ML-r2SCAN gives Y5Ga2Al3 [Cmcm] an intrinsic resistivity at 300 K of 108 uOhm cm.
ML-r²SCAN+rVV10 gives ZnBeTe2 [I-42d] a hole eff. mass of 0.48 m_e.
ML-r²SCAN+rVV10 gives CoSi(111) [P213]/MgF2(100) [P42/mnm] (remark: this method failed a lab check) an interfacial work of separation of 0.55 J/m^2.
ML-r2SCAN gives amorphous zirconium aluminum oxide (Zr0.85Al0.15O1.925) (remark: a learned potential made the glass) a static k value of 21.9.
ML-r²SCAN+rVV10 predicts that the Li-terminated LiAlO2(101) (γ-LiAlO2 type)/CuAu(101) interface (remark: this method failed a lab check) has an interfacial work of separation of 0.64 J/m^2.
ML-r²SCAN with HSE06 band edges gives Sn vacancy in ZnGa2SnP4 [I-42m] (in the growth that favours it most) (remark: further charges may be stable) an E_form (EF at midgap) of 2.64 eV.
ML-r2SCAN gives Fe and Ru on each other's sites in Fe3RuO7 [Cmc21] (charge: 0) a formation energy of a close antisite pair of 0.33 eV.
ML-r2SCAN predicts that a neutral La vacancy in LaCu2Ge2 [I4/mmm] (La-rich) has a formation energy E_f of 4.73 eV.